# Machine-learning estimates for possibly hypothetical materials (not simulated directly)

| formula | symmetry | method | result |
|---|---|---|---|
| F-43m LiZnP(110) on I41/a BaWO4(001) | - | ML-r2SCAN+rVV10 | shortest distance across 1.96 Å |
| monoclinic CrHgMo3O16Zn3 | Pc, no. 7 | ML-r2SCAN | vibrational free energy (600 K) -64 meV/atom |